Rough figures, taken from calculations and perturbed at random

Crystal; System; Method; Remark; Result
α-quartz SiO2; C_Si-V_Si complex; approximate HSE06; "C_Si–v_Si(-3) may not be converged; C_Si–v_Si(-4) may not be converged; C_Si–v_Si can rearrange into a lower defect"; E_C − ε(-3/-4) 2 eV
α-Al2O3; C in place of one Al atom next to substitutional F on the O sublattice; approximate HSE06; C_Al–F_O can rearrange into a lower defect; energy of the +3/+2 transition below the conduction band bottom 7.7 eV
Hf0.5Zr0.5O2 in hafnia's polar orthorhombic form, with Hf and Zr in alternate (001) planes; substitutional Si on the Hf site next to Ga occupying one Hf site; approximate HSE06; "the host may rearrange around Ga_Hf–Si_Hf(+1); the host may rearrange around Ga_Hf–Si_Hf(+2)"; energy of the +2/+1 transition below the conduction band bottom 4.93 eV